Predictions of a model fitted to DFT:

crystal, symmetry, case, theory, remark, result
Ba3MgTl, Pmc21, -, ML-r²SCAN, -, bulk resistivity at room temperature 179 μΩ-cm
Ba1 Cs1 F3, No. 146, (011̄8) slab, ML-r²SCAN+rVV10, -, ionization potential (IP) 6.09 eV
Ba0.5Sr0.5TiO3/KTa0.75Sb0.25O3 on KTaO3(001), -, -, an ML model of a dielectric-dependent hybrid + SOC, this method failed a lab check, conduction-band offset (KTa₀.₇₅Sb₀.₂₅O₃ minus Ba₀.₅Sr₀.₅TiO₃) 0.24 eV
Se2 Te1 Tl4, No. 63, "neutral V_Tl, Tl-rich limit", ML-r²SCAN+rVV10, -, formation enthalpy 0.87 eV
Li in Mo at 550 K, -, -, ML-r²SCAN, -, ΔG_seg at grain boundaries -0.58 eV
Sc1 Se3 Sn1, No. 26, -, ML-r²SCAN, -, estimated Eg 0.00 eV
Cl4 Gd1 Li1, No. 88, "(1 1 2) slab, from the bulk band edges", ML-r²SCAN, -, ionization potential (IP) 8.12 eV
LaZnIn3, Pm-3m, -, ML-r²SCAN, -, bare plasma frequency ωpl 4.61 eV
Gd15Bi16ScO48, R3, -, ML-r²SCAN, -, estimated Eg 3.22 eV
La2Ni4VP3, P-4m2, -, ML-HSE06, -, estimated Eg 0.00 eV
Pt₃Sn(111) in contact with MgGa₂O₄(001), -, -, ML-r²SCAN+rVV10 with HSE06 band edges, -, φBn 2.04 eV
SrBaMgF6, P-31c, -, ML-r²SCAN, without LO-TO splitting, highest Γ-point phonon frequency 496 cm^-1
Ti₂O(0001) deposited on Y₃Al₅O₁₂(110), -, -, ML-r²SCAN+rVV10 with HSE06 band edges, this method failed a lab check, φBn 1.40 eV
Mg2 N2 Sr1, No. 164, Al_Mg, ML-DD-RSH-CAM, further charges may be stable, ε(0/+) − Ev 3.38 eV
Bi1 Cs3 Te6 Y2, No. 5, -, ML-r²SCAN, without LO-TO splitting, highest Γ-point phonon frequency 162 cm^-1
Hf(0001) in contact with RuB₂(110), -, -, ML-r²SCAN+rVV10, this method failed a lab check, work of separation (WoS) 5.01 J/m^2
"amorphous La₂O₃–Al₂O₃ (70 mol% La₂O₃, 30 mol% Al₂O₃)", -, -, ML-r²SCAN+rVV10, a learned potential made the glass, modulus of elasticity 85 GPa
As1 La1 Se1 Sr1, No. 160, "N_Se, at the defect's most favorable μ limit", ML-r²SCAN+rVV10 with HSE06 band edges, further charges may be stable, energy of defect formation with the Fermi level at the gap centre 1.07 eV
amorphous Si₀.₆Al₀.₄O₁.₂₂N₀.₃₉, -, -, an ML model of a learned potential, -, ρ 2.66 g/cm³
C7H12O10CuZn, Cc, -, ML-r²SCAN+rVV10, -, ΔEf -0.82 eV per atom
"TiN(100)/Ta₂Te₃(201̄) junction, coincidence cell 2", -, -, ML-r²SCAN+rVV10, this method failed a lab check, work of interfacial separation 0.78 J/m^2
La3 Rh4 Si4, No. 71, "pair of Si_Rh and Rh_Si antisite defects, charge: 0", ML-r²SCAN, -, formation energy of a close antisite pair 0.99 eV
C₂₄H₁₂F₈Pu₂N₆O₂, No. 12, -, ML-r²SCAN+rVV10, -, mh* 19.8 m_0
O1 S1 Sr1 Zn1, No. 186, T = 300 K, ML-r²SCAN, -, lattice thermal conductivity κ_pure of isotopically pure material 6.0 W/mK